orthorhombic yttrium aluminum telluride YAlTe3 (No. 40) by ML-r2SCAN+rVV10 → predicted least direct gap with spin-orbit coupling 1.23 eV
orthorhombic Hf-Ti-Ga compound HfTi2Ga3 (No. 65) by ML-DFT (r2SCAN) → resistivity times mean free path along worst axis 16.1 ×10⁻¹⁶ Ω m²